Output of a DFT surrogate for materials that may not exist:

We ran ML-r²SCAN on MnAl8SnGe2Ru (space group P4/mmm, tetragonal) and found that its heat of formation is -0.2 eV/atom.
We ran ML-r²SCAN and r²SCAN+rVV10 on Mg4KSbTe3 (space group P-3m1, trigonal) and found that its ε(0) is 9.
We ran ML-r²SCAN on amorphous Ga12Sb41Se47 (remark: a learned potential made the glass) and found that its static relative permittivity is 27.
We ran ML-r²SCAN+U on Mo2Nd5O12 (space group C2, monoclinic) and found that its shear modulus is 62 GPa.
We ran ML-r²SCAN and HSE06 on Sc5Gd11O24 (space group C2, monoclinic) and found that its ε_inf is 3.8.
We ran ML-PBEsol+U on Nb12Rb5O32 (space group P2/m, monoclinic) (remark: without LO-TO splitting) and found that its highest Γ-point phonon frequency is 931 cm-1.
When amorphous SiO2/HfO2 with an oxide layer of 50% Ge and 50% V, at 3.6×10¹⁴ cations/cm² is calculated with ML-r²SCAN (remark: a learned potential made the glass; this method failed a lab check; the HfO2 is largely crystalline), the Vth change is -0.18 V.
We ran ML-r²SCAN on a TaRbF6(40-41) slab (space group R-3, rhombohedral) (from the bulk band edges) and found that its valence band maximum below the vacuum level is 10.2 eV.
When a ZrGe3(111) slab (space group Pm-3m, cubic) is calculated with ML-r²SCAN, the surface energy σ is 0.5 J/m^2.
We ran ML-r²SCAN+D3 on amorphous S75Se6Si19 (remark: a learned potential made the glass) and found that its formation energy per atom is -0.3 eV/atom.
When SiBr2 (space group Pnma, orthorhombic) is calculated with ML-HSE, the estimated bandgap energy is 2.2 eV.
When amorphous Sb80Ti20 oxynitride with 24% N is calculated with ML-r²SCAN (remark: a learned potential made the glass), the estimated Eg including tail states is 2.0 eV.